Formula & Symmetry & System & Method & Workfunction [eV] \\
\hline
(111) Ta$_2$NbRh$_3$ surface & #51 & - & ML-r2SCAN & 4.26 \\
Ta3In4N & R-3m & (10-14) surface & ML-r2SCAN & 4.10 \\
HfAsP & Pmma & (001) surface & ML-r2SCAN & 5.32 \\
(0001) Hf$_2$TeCl$_2$ surface & #194 & - & ML-r2SCAN+D4 & 3.14 \\
(11$\bar{2}$1) YCu$_5$ surface & #191 & - & ML-r2SCAN & 3.91 \\
(0001) Ti$_6$MoIn surface & #166 & - & ML-PBEsol & 3.95 \\
(211) Ba$_{10}$Co$_2$Ir$_3$ surface & #225 & - & ML-r2SCAN & 2.22 \\
(110) Hf$_2$TiSn$_2$ surface & #127 & - & ML-r2SCAN & 4.43 \\
CaHf4N5 & P-3m1 & (0001) surface & ML-r2SCAN & 3.44 \\
(110) K$_4$Rb$_4$Se surface & #87 & - & ML-r2SCAN & 2.02 \\
(102) CuAl$_2$ surface & #123 & - & ML-r2SCAN+rVV10 & 4.41 \\
(10$\bar{1}$2) HfTi$_2$B$_6$ surface & #166 & - & ML-r2SCAN & 4.27 \\
(10$\bar{1}$2) ThPt$_4$Ge surface & #191 & - & ML-PBEsol & 4.50 \\
BFe2O2 & I4/mmm & (102) surface & ML-PBEsol & 4.39 \\
Y2ScSe3 & Immm & (001) surface & ML-r2SCAN+rVV10 & 2.73 \\
(112) Rh$_4$In$_3$Sn surface & #139 & - & ML-r2SCAN & 4.48 \\